Surrogate-model predictions

{"compound": "tetragonal O3SrTi", "space_group": "I4/mcm, No. 140", "system": "arsenic–vacancy defect pair (AsSr–VO)", "method": "ML-estimated HSE06 hybrid DFT", "remark": "shallow levels aren't counted", "ε(+1/-1) − Ev [eV]": 3.25}
{"compound": "alpha-Ge", "system": "sodium–nickel defect pair (Na_{i}–Ni_{i})", "method": "ML-estimated HSE06 hybrid DFT", "binding energy Eb (positive if bound) for (Na_{i}–Ni_{i})[+1] from Na_{i}[+1] + Ni_{i}[0] [eV]": 0.09}
{"compound": "diamond cubic Si", "system": "boron–scandium defect pair (BSi–ScSi)", "method": "ML-estimated HSE06 hybrid DFT", "remark": "shallow levels aren't counted", "ε(-1/-2) − Ev [eV]": 0.83}
{"compound": "bixbyite O3Sc2", "system": "vacancy-assisted diffusion of substitutional chlorine on oxygen sites, +3 charge state", "method": "surrogate r2SCAN meta-GGA", "migration barrier [eV]": 1.84}
{"compound": "BN", "space_group": "F-43m, No. 216", "system": "boron–fluorine defect pair (B_{N}–F_{i})", "method": "estimated HSE06 hybrid DFT", "remark": "shallow levels aren't counted", "ε(-2/-3) − Ev [eV]": 4.5}
{"compound": "cubic In2O3", "system": "antimony–yttrium defect pair (SbIn–YIn)", "method": "ML-estimated HSE06 hybrid DFT", "binding energy Eb (positive if bound) for (Sb_{In}–Y_{In})[+2] from Sb_{In}[+2] + Y_{In}[0] [eV]": 0.07}
{"compound": "2H-WSe2", "space_group": "P63/mmc", "system": "Li on W's site next to Te on Se's site", "method": "surrogate HSE06 hybrid DFT", "remark": "shallow levels aren't counted", "ε(0/-1) − Ev [eV]": 0.38}
{"compound": "CaF2", "space_group": "Fm-3m, No. 225", "system": "indium–silicon defect pair (InCa–SiCa)", "method": "estimated HSE06 hybrid DFT", "binding energy Eb (positive if bound) for (In_{Ca}–Si_{Ca})[-1] from In_{Ca}[-1] + Si_{Ca}[0] [eV]": 1.08}